{"formula": "intermetallic LaMg2Ta2", "sg": "I4/mmm", "xc": "ML-r2SCAN", "interband ε2 (1 eV)": 39}
{"formula": "hafnium titanium nitride HfTiN", "sg": "Cmmm", "xc": "ML-r2SCAN", "interband ε2 (1 eV)": 22}
{"formula": "tantalum aluminum vanadium carbide TaAl2V15C7", "sg": "Pmn2_1", "xc": "ML-r2SCAN", "interband ε2 (1 eV)": 43}
{"formula": "Li2Ta3Se6", "sg": "P-6m2", "xc": "ML-r2SCAN+rVV10", "interband ε2 (1 eV)": 0.49}